1. Rh (001)–CaF2 (110) (fluorite type) interface: ML-r2SCAN+rVV10 (remark: this method failed a lab check) work of separation 0.69 J/m²